Surrogate-model predictions

| Crystal | Method | Remark | Result |
|---|---|---|---|
| W(110) [Pm-3n] on LaMg(100) [Pm-3m] | ML-r2SCAN+rVV10 | - | interface separation energy 2.9 J/m^2 |
| Rh(111) [Fm-3m] on Pd13Te3(111) [Fd-3m] | ML-r2SCAN+rVV10 | - | interface separation energy 3.2 J/m^2 |
| La(001) coating on Pd-terminated PdCoO2(0001) | ML-r2SCAN+rVV10 | this method has passed no lab check, and failed one on pairs that react | work of interfacial separation per unit area 4.4 J/m^2 |
| R-3m NaHF2(01-12) on Pnna BiNbO4(010) | ML-r2SCAN+rVV10 | - | interface separation energy 0.4 J/m^2 |